Estimates for ideal, clean interfaces

film of tetragonal V8N(100) on NaCl-type PaAs(100)
functional: surrogate r²SCAN+rVV10
work of interfacial separation: 3.64 J/m^2

film of tetragonal CoPt(101) on monoclinic CoGe(110)
functional: surrogate r²SCAN+rVV10
work of interfacial separation: 3.34 J/m^2

film of B1 ThSe(100) on orthorhombic MoGe2(001)
functional: surrogate r²SCAN+rVV10
work of interfacial separation: 2.18 J/m^2

film of rhombohedral KErS2(10-14) on rhombohedral RbLuS2(10-14)
functional: surrogate r²SCAN+rVV10
work of interfacial separation: 1.09 J/m^2

film of defect chalcopyrite ZnAl2Se4(100) on cubic RbF(100)
functional: surrogate r²SCAN+rVV10
work of interfacial separation: 0.17 J/m^2

Fd-3m LaRh2(100) on R-3m KLaO2(10-14)
functional: surrogate r²SCAN+rVV10
remark: this method failed a lab check: work of separation
work of interfacial separation: 1.38 J/m^2

P42/mnm TaO2(110) on C2/m NbSb2(10-1)
functional: surrogate r²SCAN+rVV10
work of interfacial separation: 0.93 J/m^2

film of fluorite-type PtIn2(111) on trigonal Ag2BaS2(0001)
functional: surrogate r²SCAN+rVV10
remark: this method failed a lab check: work of separation
work of interfacial separation: 1.42 J/m^2

film of cubic Ir(100) on trigonal SnSe2(0001)
functional: surrogate r²SCAN+rVV10
remark: this method failed a lab check: work of separation
work of interfacial separation: 2.81 J/m^2

film of orthorhombic Pd3Te2(010) on pyrite-type PdAs2(110)
functional: surrogate r²SCAN+rVV10
work of interfacial separation: 1.56 J/m^2

P-6m2 WC(11-20) on Pm-3n Nb3Pt(110)
functional: surrogate r²SCAN+rVV10
work of interfacial separation: 4.99 J/m^2

TiAl(101) on WB(112) (α-MoB structure)
functional: surrogate r²SCAN+rVV10
remark: this method has passed no lab check, and failed one on pairs that react
work of separation (WoS): 4.24 J/m^2